Estimated by a model fitted to DFT

{"compound": "orthorhombic LaRh(010)/orthorhombic SrCaSi(001)", "method": "ML-estimated r2SCAN+rVV10", "remark": "this method failed a lab check: work of separation", "interfacial work of separation [J/m^2]": 1.2}
{"compound": "I4/mmm MoSi2(001) on P21/c La2SiO5(010)", "method": "ML-estimated r2SCAN+rVV10", "remark": "this method failed a lab check: work of separation", "interfacial work of separation [J/m^2]": 1.36}